Estimated by a model fitted to DFT

According to estimated HSE06, C on Al's site next to interstitial K in α-Al2O3 (R-3c) (remark: shallow levels aren't counted) has a (-/2-) charge transition level above the VBM of 5.63 eV.
At the surrogate HSE06 level, B_Ge-Y_Ge in alpha-quartz GeO2 (P3_121) (remark: shallow levels aren't counted) shows a (2+/+) charge transition level above the VBM of 0.25 eV.